ML estimates (not first-principles results):

Formula; Space group; System; Theory; Remark; Result
C16H12N8Zn; C2/c, no. 15; point defect V_N; ML-DD-RSH-CAM; further charges may be stable; (+/0) level relative to the valence band maximum 3.7 eV
A15 W; -; dilute Sn impurity; ML-r²SCAN; -; heat of solution with respect to the pure elemental solute 1.6 eV
amorphous Te49Sc37Ti14 oxide; -; -; ML-r²SCAN; a learned potential made the glass; estimated bandgap energy with band tails included 2.7 eV
amorphous Se0.69Ge0.18Sb0.07Ga0.06; -; -; ML-r2SCAN+D3; a learned potential made the glass; E_form -0.2 eV/atom
amorphous silicon yttrium scandium oxynitride (Si0.62Y0.31Sc0.07O1.25N0.373); -; -; an ML model of a learned potential; -; mass density 3.5 g cm⁻³
La7PmBi7BrO32; P1; -; ML-r²SCAN; -; bulk modulus B 112 GPa
Y2NCl3; C2/m, no. 12; -; ML-HSE06; -; electronic dielectric constant 3.6
amorphous hafnium lanthanum strontium oxynitride (Hf0.69La0.23Sr0.08O1.313N0.328); -; -; ML-r2SCAN+rVV10; a learned potential made the glass; mass density 8.3 g cm⁻³
Pr3Cu3Bi4; Cm, no. 8; temperature: 300 K; ML-r2SCAN+rVV10; -; isotopically pure lattice thermal conductivity 2.5 W/m·K
MnSiBW; P-62m; -; ML-r²SCAN; -; estimated electronic band gap 0.0 eV
La2Ni4GeSb3; P4mm, no. 99; -; ML-HSE06; -; estimated electronic band gap 0.0 eV
amorphous Al0.64Sc0.24Si0.12O1.56; -; -; an ML model of a learned potential; -; mass density 3.1 g cm⁻³